Within ML-r2SCAN+rVV10 shifted to the HSE06 gap, Ba4H4ICl3 (P4mm) is found to have a refractive index for 589 nm light polarised normal to the c axis of 1.93.

Im-3m Na(110) on Pm-3m YAg(111), fit 3 was studied in ML-r2SCAN+rVV10, where its contact potential equals -0.28 eV.

Within ML-r²SCAN, Ni6AuRh5 (P2/m) is found to have a Q_LSP (−ε′/ε″) at 633 nm of 0.63.

Within ML-r2SCAN shifted to the HSE06 gap, Y3Cr2Bi3S12 (C2/c) is found to have a direct absorption onset at α = 10 μm⁻¹ of 2.50 eV.

LiAlCo2Ge2 (P-42m) was studied in ML-r²SCAN, where its maximum local moment m_max equals 0.58 Bohr magnetons.

Within ML-r2SCAN+U shifted to the HSE06 gap, FeSc2TiO5N (P-6m2) is found to have a direct absorption onset at α = 1 μm⁻¹ of 2.72 eV.

Within ML-r²SCAN, Nd3Mn2PN4 (P4/mmm) is found to have a Young's modulus (Y) of 216 GPa.

Ti6MoRh5 (Cmmm) was studied in ML-r²SCAN, where its theoretical density equals 8.44 g/cm3.

AcAgS2 (P-421m) was studied in ML-r2SCAN+rVV10 and r2SCAN, where its mean longitudinal optical phonon energy equals 30.4 meV.

NaInMo2O8 (P-1) was studied in ML-r2SCAN shifted to the HSE06 gap, where its refractive index for 589 nm light polarised parallel to the c-axis equals 2.01.

Within ML-r²SCAN, WV4Rh5 (P4/mmm) is found to have a 11 component of the elastic stiffness tensor in Voigt notation of 469 GPa.

Within ML-r²SCAN, Mn4Al8Ag4Te9Au2 (R3m) is found to have a 11 component of the elastic stiffness tensor in Voigt notation of 87 GPa.

Within ML-r2SCAN+rVV10, Tl8CuSn7Se16 (P4/mmm) is found to have a bandwidth of hyperbolic dispersion of 0.000 eV.

Hf3PdGa5 (P-62m) was studied in ML-r²SCAN, where its real part of the dielectric function at 633 nm equals 8.1.

Within ML-r²SCAN, Sr2Pd2Zn (Immm) is found to have a R(650 nm) of 53.8 %.

LaAg2GaO4 (I222) was studied in ML-r²SCAN, where its predicted smallest direct band-gap energy Eg,dir equals 1.17 eV.

YCu2ScO4 (P-3m1) was studied in ML-r2SCAN+U, where its maximum local spin magnetic moment μ_spin within a sphere equals 0.81 Bohr magnetons.

Within ML-r²SCAN, KBa4AuS4 (I4/mmm) is found to have a mh* along c of 3.3 m_e.

Sr2Mo3IrO9 (P-3m1) was studied in ML-r²SCAN, where its Curie–Weiss temperature equals -121 K.

V12Ge3P (Pmmm) was studied in ML-r²SCAN, where its lowest Drude plasma frequency equals 2.79 eV.

Within ML-r2SCAN+rVV10, La6Sb5Te (C2/m) is found to have a theoretical density of 6.25 g/cm3.

Li2VSnSbO8 (P-31c) was studied in ML-r2SCAN shifted to the HSE06 gap + SOC, where its Abbe number equals 14.0.

Within ML-r2SCAN+rVV10, La4CAsTe2 (P2/m) is found to have an interband imaginary permittivity ε″ at 2 eV of 5.64.

TlGdW2O8 (C2/c) was studied in ML-r2SCAN shifted to the HSE06 gap, where its n∞ equals 2.20.